Machine-learning estimates, not calculations

{"compound": "orthorhombic Zr₃AlN(001) deposited on fluorite-type PtIn₂(111)", "method": "estimated r²SCAN+rVV10", "interface separation energy [J/m²]": 2.22}
{"compound": "orthorhombic FeP₂(010) deposited on trigonal AlPO₄(0001)", "method": "estimated r²SCAN+rVV10", "interface separation energy [J/m²]": 1.32}
{"compound": "C2/m TaSb2(20-1) on P3121 B2O3(01-11)", "method": "estimated r²SCAN+rVV10", "remark": "this method failed a lab check: work of separation", "interface separation energy [J/m²]": 0.22}
{"compound": "P-3m1 NiTe2(0001) on F-43m GaN(110)", "method": "estimated r²SCAN+rVV10", "remark": "this method failed a lab check: work of separation", "interface separation energy [J/m²]": 0.59}